# Values estimated by a neural network for possibly hypothetical materials

* TiMg<sub>2</sub>B<sub>2</sub> (P4/mbm, no. 127), neutral titanium monovacancy, Ti-rich: ML-r²SCAN formation energy 3.3 eV